Predictions of a model fitted to DFT (not calculations):

ML-r2SCAN+rVV10 run on InGaAs₂Se₄S₄ (space group P222, orthorhombic) finished: energy separation to the next conduction band = 0.00 eV
ML-r2SCAN meta-GGA run on Mg3Zn2Au2 (space group C2/m) finished: absorptive part of the interband relative permittivity at 1.25 eV = 31.0
ML-r2SCAN+U run on Gd₃Ni₁₀PdO₂₀ (space group P1, triclinic) finished: vibrational free energy at 298 K = 43 meV/atom
ML-r2SCAN+U run on CaV5N7 (space group P21/c) (remark: probably metallic, and in good metals electrons carry most of the heat) finished: κ_L,min = 2.36 W/m·K
ML-r2SCAN+rVV10 shifted to the HSE06 gap run on BaAl₂Te₄ (space group Fddd, orthorhombic) finished: birefringence in the long-wavelength limit = 0.135
ML-r2SCAN+U and HSE06 run on Li4Ti7Al3V8O30 (space group Immm) finished: vibrational frequency with the highest IR intensity = 463 cm^-1
ML-r2SCAN meta-GGA run on AgZn₁₄Sr (space group Amm2, orthorhombic) finished: imaginary part of the dielectric function at 633 nm = 33.7
ML-r2SCAN meta-GGA run on Ga3Pt4Si4 (space group P2) finished: absorptive part of the interband relative permittivity at 3 eV = 19.1
ML-r2SCAN meta-GGA run on Cu₃Ru₄Zn (space group Pmmm, orthorhombic) finished: heat of formation with spin-orbit effects included = 0.15 eV/atom
ML-r2SCAN meta-GGA run on Sc₂Mg₂AgAu₂In (space group P4̄m2, tetragonal) finished: reflectance (λ = 550 nm) = 43.1 %
ML-r2SCAN+rVV10 run on AuSn₄(110)/TiSi(210) junction finished: contact potential difference (CPD) = -0.22 eV
ML-r2SCAN+rVV10 run on Ba₂Ra₃Br₁₀ (space group C2/m, monoclinic) finished: hydrostatic pressure coefficient of the energy gap = -15 meV/GPa
ML-r2SCAN meta-GGA run on SrMg2ZrB3Au (space group Fm-3m) finished: average phonon frequency = 292 cm^-1
ML-r2SCAN+rVV10 run on C₁₁H₁₇NCu₃S (space group P1̄, triclinic) finished: cohesive energy per atom = 4.46 eV/atom
ML-r2SCAN meta-GGA run on VGeAs4 (space group P63mc) finished: N(E_F) = 0.254 per eV per atom
ML-r2SCAN+rVV10 run on Zn2Sn2Sb3P (space group C2), at 300 K finished: median phonon MFP for thermal transport = 190 nm
ML-r2SCAN meta-GGA run on DyBr₃ (space group R3̄c, rhombohedral) finished: cohesive energy per atom = 4.15 eV/atom
ML-r2SCAN meta-GGA run on Ti3Au5 (space group I4/mmm) finished: absorptive part of the interband relative permittivity at 0.5 eV = 43.1
ML-r2SCAN+rVV10 run on Y₄ThAs₂Se (space group P2/m, monoclinic) finished: unscreened Drude plasma energy = 3.03 eV
ML-r2SCAN+rVV10 with HSE06 band edges run on YPtSb(110)/P(010) junction finished: electron barrier from P into YPtSb = 0.55 eV
ML-r2SCAN meta-GGA run on ScTiCu4Al2 (space group P4/mmm) finished: −Re(ε)/Im(ε) at a wavelength of 633 nm = 0.09
ML-r2SCAN meta-GGA run on VCoSb₂ (space group P4/mmm, tetragonal) finished: CIE L* = 76.0
ML-r2SCAN meta-GGA run on Pb5ReAl (space group Cmcm) finished: position of the lowest plasmon resonance = 13.5 eV
ML-r2SCAN+rVV10 shifted to the HSE06 gap run on Rb2HfH2Cl4 (space group P-3m1) finished: ideal solar cell efficiency η (thickness L = 0.5 μm, direct absorption) = 0.0 %